CuSn<sub>2</sub>PdAu<sub>5</sub> (Cm, no. 8)
functional: ML-r2SCAN
free-carrier plasma frequency: 5.72 eV

Ba2Mn2Ga (C2/c)
functional: ML-r2SCAN
free-carrier plasma frequency: 1.46 eV

LaYIn<sub>2</sub> (Pmmm, no. 47)
functional: ML-r2SCAN
free-carrier plasma frequency: 3.40 eV

VBRhAu (P4/mmm, no. 123)
functional: ML-r2SCAN
ħω_p (r²SCAN): 4.19 eV

Ca<sub>2</sub>In<sub>6</sub>Cu<sub>17</sub>Ni<sub>47</sub> (Pca2<sub>1</sub>, no. 29)
functional: ML-r2SCAN
free-carrier plasma frequency: 3.09 eV

HfMgTaTi2 (Pnma)
functional: ML-r2SCAN
free-carrier plasma frequency: 2.48 eV

Ru<sub>6</sub>Fe<sub>7</sub> (R-3m, no. 166)
functional: ML-r2SCAN
free-carrier plasma frequency: 2.35 eV

Mg5Si3Ag4Pt9Au4 (Pm)
functional: ML-r2SCAN
free-carrier plasma frequency: 4.42 eV